Surrogate-model predictions

Within ML-r²SCAN+rVV10, cubic Cu(110)/hexagonal Pt2Si3(10-10) is found to have a work of separation W_sep of 2.85 J/m².
tetragonal NbP(001)/tetragonal MnF2(110) was studied in ML-r²SCAN+rVV10 (remark: this method failed a lab check: work of separation), where its work of separation W_sep equals 2.04 J/m².
orthorhombic Y3GaO6(110)/tetragonal ZrO2(100) was studied in ML-r²SCAN+rVV10, where its work of separation W_sep equals 2.12 J/m².
Within ML-r²SCAN+rVV10, cubic ScAl3(100)/orthorhombic BaH2(100) (remark: this method failed a lab check: work of separation) is found to have a work of separation W_sep of 1.23 J/m².
orthorhombic Ni2Si(100)/cubic Mo(100) was studied in ML-r²SCAN+rVV10, where its work of separation W_sep equals 5.1 J/m².
hexagonal TiB2(0001)/tetragonal BaSrTi2O6(100) [perovskite (110)] was studied in ML-r²SCAN+rVV10 (remark: this method failed a lab check: work of separation), where its work of separation W_sep equals 2.86 J/m².
cubic Th(111)/cubic Cu(111) was studied in ML-r²SCAN+rVV10, where its work of separation W_sep equals 3.03 J/m².
cubic NbN(100)/hexagonal InN(10-10) was studied in ML-r²SCAN+rVV10 (remark: this method failed a lab check: work of separation), where its work of separation W_sep equals 1.82 J/m².
Within ML-r²SCAN+rVV10, trigonal TiTe2(0001)/hexagonal Hf2S(0001) is found to have a work of separation W_sep of 2 J/m².
rhombohedral PtTe(0001)/orthorhombic ZrPtGe(001) was studied in ML-r²SCAN+rVV10, where its work of separation W_sep equals 1.56 J/m².
Within ML-r²SCAN+rVV10, tetragonal Pd4S(100)/monoclinic TiS3(001) (remark: this method failed a lab check: work of separation) is found to have a work of separation W_sep of 1.31 J/m².
Within ML-r²SCAN+rVV10, orthorhombic PtSi(011)/cubic Ge(111) (remark: this method failed a lab check: work of separation) is found to have a work of separation W_sep of 2.03 J/m².
Within ML-r²SCAN+rVV10, hexagonal Ru7B3(10-10)/hexagonal Tb(10-10) is found to have a work of separation W_sep of 4.59 J/m².
Within ML-r²SCAN+rVV10, Fm-3m Cu(100) on P-1 HfZrO4(001) [baddeleyite (001)] (remark: this method failed a lab check: work of separation) is found to have a work of separation W_sep of 1.38 J/m².
Within ML-r²SCAN+rVV10, cubic Mo(110)/hexagonal ZnS(0001)A (remark: this method failed a lab check: work of separation) is found to have a work of separation W_sep of 1.92 J/m².
Within ML-r²SCAN+rVV10, monoclinic MoO2(010)/monoclinic TaTe2(20-1) is found to have a work of separation W_sep of 0.35 J/m².
Within ML-r²SCAN+rVV10, hexagonal PtSb(10-10)/tetragonal MgAs4(100) (remark: this method failed a lab check: work of separation) is found to have a work of separation W_sep of 0.82 J/m².
Within ML-r²SCAN+rVV10, hexagonal Re(0001)/cubic Au(111) is found to have a work of separation W_sep of 3.28 J/m².
I4/mcm Fe2B(101) on Im-3m Nb(110) was studied in ML-r²SCAN+rVV10, where its work of separation W_sep equals 4.62 J/m².
Within ML-r²SCAN+rVV10, cubic Co2MnSi(111)/hexagonal Lu(0001) is found to have a work of separation W_sep of 4.15 J/m².
Within ML-r²SCAN+rVV10, orthorhombic TiGe2(010)/rhombohedral CaPtF6(01-12) (remark: this method failed a lab check: work of separation) is found to have a work of separation W_sep of 1.56 J/m².
In(101) on a Ta2O5(100) substrate was studied in ML-r²SCAN+rVV10 (remark: this method failed a lab check: a work of adhesion's change between two substrates), where its work of separation W_sep equals 0.54 J/m².
Within ML-r²SCAN+rVV10, cubic HoRh(110)/cubic CsAu(110) (remark: this method failed a lab check: work of separation) is found to have a work of separation W_sep of 1.12 J/m².
trigonal TiS2(0001)/tetragonal ZrSiO4(100) was studied in ML-r²SCAN+rVV10, where its work of separation W_sep equals 0.32 J/m².